Machine-learning estimates, not calculations

Formula & Space group & System & Functional & Result \\
\hline
wurtzite GaN & P63mc & Cd on Ga's site next to Sb on Ga's site & estimated HSE06 & complex binding energy ($\mathrm{Cd_{Ga}}^{-}$ + $\mathrm{Sb_{Ga}}^{2+}$ ⇌ ($\mathrm{Cd_{Ga}}$–$\mathrm{Sb_{Ga}}$)$^{+}$, energy released on pairing) 0.92 eV \\
monoclinic hafnium(IV) oxide & P2$_1$/c & Mo-P pair ($\mathrm{Mo_{Hf}}$–$\mathrm{P_{Hf}}$) & ML-predicted HSE06 & complex binding energy ($\mathrm{Mo_{Hf}}^{-}$ + $\mathrm{P_{Hf}}^{2-}$ ⇌ ($\mathrm{Mo_{Hf}}$–$\mathrm{P_{Hf}}$)$^{3-}$, energy released on pairing) 0.23 eV \\